Surrogate-model predictions

Q: What does ML-HSE06 give for a complex of the Zr_Hf substitutional defect and the Cu-on-Hf substitution at nearest-neighbour separation in monoclinic HfO2 (remark: shallow levels aren't counted)?
A: The position of the -2/-3 level above the VBM is 3.11 eV.